Surrogate-model predictions

ML-estimated HSE06 predicts that diffusion of the C_O-V_O complex in zircon-type HfO4Si (+2 charge state) has a migration barrier of 2.3 eV.
ML-r2SCAN predicts that diffusion of the N_O-V_O complex in polar orthorhombic HfO2 (-1 charge state) has a migration barrier of 2.77 eV.
ML-estimated r2SCAN gives Se migration by the vacancy mechanism in Si2N2O (Cmc21) (orthorhombic, on N's site, paired with a vacancy of N, charge 0) a migration barrier of 4.59 eV.
estimated HSE06 predicts that Fe diffusing interstitially in monoclinic O2Zr (+1 charge state) has a migration barrier of 2.68 eV.
ML-predicted HSE06 gives diffusion of the Re_C-V_C complex in diamond-cubic C (-1 charge state) a migration barrier of 8.12 eV.
ML-HSE06 predicts that Ni migration by the interstitial mechanism in TiO2 (I41/amd) (anatase, charge +1) has a migration barrier of 0.63 eV.
estimated HSE06 gives vanadium migration by the interstitial mechanism in ZnS (F-43m) (zinc-blende, charge +1) a migration barrier of 1.08 eV.
estimated r2SCAN predicts that diffusion of the Sn_Zn-V_Zn complex in zincblende SeZn (-2 charge state) has a migration barrier of 1.62 eV.
ML-r2SCAN predicts that Ar diffusing interstitially in rhombohedral FOY (neutral) has a migration barrier of 1.41 eV.
ML-r2SCAN predicts that diffusion of the Sr_Al-V_Al complex in corundum Al2O3 (-4 charge state) has a migration barrier of 2.85 eV.
ML-predicted r2SCAN gives Cr diffusing interstitially in diamond-cubic Si (+1 charge state) a migration barrier of 0.75 eV.
ML-r2SCAN predicts that diffusion of the P_Ge-V_Ge complex in diamond-cubic Ge (+1 charge state) has a migration barrier of 1.41 eV.
ML-r2SCAN predicts that Li diffusing interstitially in bulk 2H-S2W (+1 charge state) has a migration barrier of 0.61 eV.
surrogate r2SCAN predicts that diffusion of the I_Ta-V_Ta complex in WC-type NTa has a migration barrier of 3.81 eV.
estimated HSE06 predicts that Ar migration by the interstitial mechanism in HfZrO4 (Pc) (ordered ferroelectric, charge 0) has a migration barrier of 1.47 eV.
surrogate r2SCAN gives I diffusing interstitially in hexagonal BN (+3 charge state) a migration barrier of 0.72 eV.
ML-r2SCAN gives diffusion of the Zn_Ir-V_Ir complex in fcc Ir a migration barrier of 2.35 eV.
ML-predicted r2SCAN gives diffusion of the Cl_C-V_C complex in 3C-CSi (neutral) a migration barrier of 3.73 eV.
ML-r2SCAN gives I diffusing interstitially in bulk 2H-MoS2 (+3 charge state) a migration barrier of 1.17 eV.
surrogate HSE06 predicts that Ga diffusing interstitially in β-N4Si3 (-1 charge state) has a migration barrier of 0.22 eV.
estimated r2SCAN gives Ag diffusing interstitially in zincblende AsGa (+2 charge state) a migration barrier of 0.49 eV.
ML-predicted r2SCAN gives diffusion of the S_Pt-V_Pt complex in fcc Pt a migration barrier of 0.71 eV.
ML-predicted r2SCAN gives diffusion of the W_Si-V_Si complex in fluorite-type NiSi2 a migration barrier of 2.13 eV.
ML-estimated r2SCAN predicts that diffusion of the Mo_Ga-V_Ga complex in zincblende GaSb (neutral) has a migration barrier of 1.87 eV.